Surrogate-model predictions

At the ML-HSE06 level, Sn on Hf's site next to a vacancy of Hf in HfO2 (Pca21) shows a binding energy of the -4 complex of 0.28 eV.
According to ML-estimated HSE06, a complex of Sb substituting for Zr and Ti on the Zr site in monoclinic ZrO2 has a neutral binding energy of 0.44 eV.
According to ML-HSE06, a single Fe atom replacing Cu and one Re atom in place of a host Cu atom side by side in cuprite Cu2O has a fixed-charge binding energy for Fe_Cu(+1) + Re_Cu(+2) → Fe_Cu–Re_Cu(+3) of -0.81 eV.
At the estimated HSE06 hybrid DFT level, a vanadium-for-Si substitution neighboring a Be-for-Si substitution in 4H-CSi (No. 186) shows a binding energy (positive if they attract) (Be_Si(-1) + vanadium_Si(+1) → Be_Si–vanadium_Si(0)) of 0.72 eV.
According to estimated HSE06, the S_N-V_Ga pair in wurtzite GaN has a neutral-state association energy of 4.02 eV.
At the ML-predicted HSE06 level, a vanadium interstitial defect complexed with substitutional Sc in diamond cubic Si shows a binding energy ((Sc_Si–vanadium_i)^2+ formed from Sc_Si^0 + vanadium_i^2+, positive = bound) of 1.17 eV.
At the estimated HSE06 level, the nearest-neighbour pair of La occupying one Hf site and an extra Na atom between lattice sites in HfZrO4 (Pc) (an ordered alloy) shows a fixed-charge binding energy (q = +1) of 0.14 eV.
At the surrogate HSE06 level, Ca at a site normally held by In and S occupying one O site side by side in bixbyite In2O3 shows a charge-neutral pair binding energy of 1.19 eV.
According to estimated HSE06, Be at an interstitial site directly beside the Sb_Ge substitutional defect in diamond-cubic Ge (Fd-3m) has a E_B (neutral) of 0.35 eV.
At the ML-estimated HSE level, a pair made of an interstitial vanadium atom and B at the Al position in w-AlN shows an association energy for (B_Al-vanadium_i)⁻¹ from B_Al⁰ + vanadium_i⁻¹ (positive means attraction) of 1.5 eV.
According to ML-predicted HSE06, interstitial Na as a nearest neighbour of Sr at a site normally held by Al in α-Al2O3 has a binding energy (positive if they attract) (Sr_Al(-1) + Na_i(+1) → Sr_Al–Na_i(0)) of 0.66 eV.
According to ML-HSE06, a complex of Al at a Ga site and an As vacancy in zinc-blende GaAs (F-43m) has a neutral binding energy of 0.25 eV.
According to surrogate HSE06, the S_O-Sn_Ga pair in InGaZnO4 (P2/m) (an ordered alloy) has a binding energy (positive if they attract) (S_O(0) + Sn_Ga(+1) → S_O–Sn_Ga(+1)) of -0.01 eV.
According to ML-HSE06, one F atom in an interstitial position immediately neighbouring Fe substituting for Si in α-quartz SiO2 (P3221) has a complex binding energy, Fe_Si(+1) + F_i(0) → Fe_Si–F_i(+1) of 0.92 eV.
According to ML-HSE06, Se on S's site next to Sr on W's site in 2H-WS2 has a binding energy of the complex formed via Se_S(0) + Sr_W(-1) → Se_S–Sr_W(-1) of 0.1 eV.
At the ML-HSE06 level, one Re atom in place of a host Mg atom as a nearest neighbour of the Ag-on-Mg substitution in rock-salt MgO shows a binding energy of the pair in charge state +1 of 1.04 eV.